Learned estimates of DFT results for materials that may not exist (not simulated directly):

| Crystal | Method | Remark | Interfacial cleavage energy [J m-2] |
|---|---|---|---|
| RuAl(110) on SiC(110) (zinc blende structure) | ML-r2SCAN+rVV10 | this method failed a lab check | 3.61 |
| Co(0001) on Ga2O3(11−20) (corundum structure) | ML-r2SCAN+rVV10 | this method failed a lab check | 1.74 |
| Ga(010) on CaO(001) (rock salt structure) | ML-r2SCAN+rVV10 | this method failed a lab check | 0.66 |
| Sb (0001)/rhenium diboride-structured ReB2 (11−20) | ML-r2SCAN+rVV10 | this method failed a lab check | 1.78 |
| Pb (111)/scheelite-structured LiYF4 (112) | ML-r2SCAN+rVV10 | this method failed a lab check | 0.26 |
| Pt (111)/C-terminated antiperovskite-structured Ti3AlC (111) | ML-r2SCAN+rVV10 | this method failed a lab check | 5.19 |
| Os(0001) on MoB(112) (α-MoB structure) | ML-r2SCAN+rVV10 | this method failed a lab check | 5.06 |
| Au (001)/FeB-structured ZrSi (210) | ML-r2SCAN+rVV10 | this method failed a lab check | 2.78 |
| Ag (111)/rock salt-structured LiCl (001) | ML-r2SCAN+rVV10 | this method failed a lab check | 0.36 |
| Ga (010)/VSi-terminated A15-structured V3Si (001) | ML-r2SCAN+rVV10 | this method failed a lab check | 3.02 |
| Re (0001)/wurtzite-structured ZnO (10−10) | ML-r2SCAN+rVV10 | this method failed a lab check | 1.92 |
| Y (0001)/orthorhombic perovskite-structured LaInO3 (100) | ML-r2SCAN+rVV10 | this method failed a lab check | 3.60 |
| NiAl (110)/VSi-terminated A15-structured V3Si (001) | ML-r2SCAN+rVV10 | this method failed a lab check | 3.64 |
| Re (0001)/anti-anatase-structured Mo2N (001) | ML-r2SCAN+rVV10 | this method failed a lab check | 4.19 |
| Ag(001) on TiSi-ended Ti5Si3(0001) (Mn5Si3 structure) | ML-r2SCAN+rVV10 | this method failed a lab check | 2.26 |
| Fe (110)/TiSi2 (010) (C49 type) | ML-r2SCAN+rVV10 | this method failed a lab check | 3.92 |
| Ir(111) on Ti2N(110) (anti-rutile structure) | ML-r2SCAN+rVV10 | this method failed a lab check | 4.62 |
| Al (111)/Ca-terminated orthorhombic perovskite-structured CaSnO3 (010) | ML-r2SCAN+rVV10 | this method failed a lab check | 1.10 |
| Bi (0001)/wurtzite-structured BeO (11−20) | ML-r2SCAN+rVV10 | this method failed a lab check | 0.25 |
| Cd (0001)/olivine-structured BeAl2O4 (100) | ML-r2SCAN+rVV10 | this method failed a lab check | 1.15 |
| Ni (111)/molybdenum disilicide-structured WSi2 (001) | ML-r2SCAN+rVV10 | this method failed a lab check | 4.48 |
| Ag (111)/aluminium diboride-structured MgB2 (10−11) | ML-r2SCAN+rVV10 | this method failed a lab check | 2.02 |
| Fe (110)/spinel-structured MgAl2O4 (001) | ML-r2SCAN+rVV10 | this method failed a lab check | 1.00 |
| Pd (001)/FeB-structured TiB (101) | ML-r2SCAN+rVV10 | this method failed a lab check | 4.59 |